Machine-learning estimates, not calculations

ML-r2SCAN+rVV10 gives cubic YMg(100) on an orthorhombic Ru₄Si₃(001) substrate an interface separation energy of 3.3 J/m^2.